Values estimated by a neural network for materials that may not exist (not calculations):

According to ML-r²SCAN+U and HSE06, AlCrSbO6 (P4_2nm) has a strongest infrared line of 481 cm-1. At the ML-r²SCAN+U and HSE06 level, HgV4O8 (Cm) shows a strongest infrared line of 480 cm-1. According to ML-r2SCAN, HfSnO4 (Pmc21) has a strongest infrared line of 408 cm-1. At the ML-r²SCAN+rVV10 and r²SCAN level, Mg2HgZnSe4 (I-42m) shows a strongest infrared line of 282 cm-1. According to ML-r2SCAN, NaBiW2O8 (I-4) has a strongest infrared line of 775 cm-1. According to ML-r2SCAN, InGa3P4 (I-42m) has a strongest infrared line of 340 cm-1. According to ML-r²SCAN+U and HSE06, SrMn7O8 (Cmc21) has a strongest infrared line of 352 cm-1. According to ML-r2SCAN, NiInB3O7 (Cmme) has a strongest infrared line of 922 cm-1. According to ML-r²SCAN and HSE06, SrPdO2(O2) (P-1) has a strongest infrared line of 711 cm-1. According to ML-r²SCAN+rVV10 and PBEsol, KPrGeSe4 (P21) has a strongest infrared line of 241 cm-1. At the ML-r²SCAN and HSE06 level, Li2Cu2TeO6 (C2/m) shows a strongest infrared line of 442 cm-1. According to ML-r²SCAN+rVV10 and r²SCAN, Ba2YAlP4Se11 (P-1) has a strongest infrared line of 402 cm-1. At the ML-r²SCAN+U and HSE06 level, NiV4O8 (Cm) shows a strongest infrared line of 447 cm-1. According to ML-r2SCAN, Mg7Ni3TeSe6S3 (P2_1) has a strongest infrared line of 299 cm-1. According to ML-r2SCAN, Ba3MgTa2O9 (P-3m1) has a strongest infrared line of 196 cm-1. At the ML-r²SCAN+rVV10 and r²SCAN level, Zn5TeSe4 (P3m1) shows a strongest infrared line of 193 cm-1. At the ML-r2SCAN level, Ga3Sb13 (P1) shows a strongest infrared line of 152 cm-1. According to ML-r2SCAN, CdGeNP (Cc) has a strongest infrared line of 560 cm-1. At the ML-r2SCAN level, MgSc2ZrO6 (Ibca) shows a strongest infrared line of 366 cm-1. According to ML-r²SCAN and HSE06, Li2CuO2 (Immm) has a strongest infrared line of 537 cm-1. At the ML-r²SCAN+rVV10 and r²SCAN level, Cu2Ga2F3Se (C2) shows a strongest infrared line of 411 cm-1. At the ML-r2SCAN level, BeInSiN3 (Cc) shows a strongest infrared line of 748 cm-1. According to ML-r²SCAN+rVV10 and r²SCAN, Ag8GeTe6 (P1) has a strongest infrared line of 180 cm-1. At the ML-r²SCAN+rVV10 and PBEsol level, BaScAuSe3 (Cmcm) shows a strongest infrared line of 136 cm-1. According to ML-r2SCAN, GdGaO3 (Cm) has a strongest infrared line of 297 cm-1. At the ML-r2SCAN level, Ca2Y2O5 (P2_12_12_1) shows a strongest infrared line of 284 cm-1. According to ML-r²SCAN and HSE06, Hg3MnS4 (P3m1) has a strongest infrared line of 205 cm-1. At the ML-r2SCAN level, Y2Na3BiS6 (C2/m) shows a strongest infrared line of 178 cm-1. According to ML-r2SCAN, Rb2NaC6N9 (P6_3/m) has a strongest infrared line of 2409 cm-1. According to ML-r²SCAN+U and HSE06, FeTa3(AsO4)6 (R3) has a strongest infrared line of 799 cm-1. At the ML-r²SCAN+rVV10 and HSE06 level, RbGdIn2Se4 (P1) shows a strongest infrared line of 156 cm-1. At the ML-r2SCAN level, Tm3NbO7 (P-1) shows a strongest infrared line of 283 cm-1.